A fitted model's guesses (not simulated directly):

- cubic YH2 (111)/cubic Rb2O (110) interface, lattice match 3: ML-r2SCAN+rVV10 with HSE06 band edges (remark: this method failed a lab check) electron barrier height 0.37 eV
- cubic SrMg (111)/hexagonal BaAl2O4 (10-10) interface: ML-r2SCAN+rVV10 with HSE06 band edges (remark: this method failed a lab check) electron barrier height 0.75 eV
- cubic Cu (111)/cubic InSb (110) interface: ML-r2SCAN+rVV10 with HSE06 band edges (remark: this method failed a lab check) electron barrier height -0.27 eV
- cubic HfMo2 (100)/cubic SrO (100) interface, lattice match 2: ML-r2SCAN+rVV10 with HSE06 band edges (remark: this method failed a lab check) electron barrier height 0.64 eV
- cubic YNi2 (100)/tetragonal SeO2 (100) interface: ML-r2SCAN+rVV10 with HSE06 band edges (remark: this method failed a lab check) electron barrier height 1.82 eV
- Pnma NiGe(011) on Cc Cu2SiS3(010): ML-r2SCAN+rVV10 with HSE06 band edges (remark: this method failed a lab check) electron barrier height 1.61 eV
- rhombohedral Sb (0001)/cubic BeS (110) interface: ML-r2SCAN+rVV10 with HSE06 band edges (remark: this method failed a lab check) electron barrier height 1.32 eV
- Pm-3m Ti3AlN(110) on P4/mmm Ca3BN3(110): ML-r2SCAN+rVV10 with HSE06 band edges (remark: this method failed a lab check) electron barrier height -0.06 eV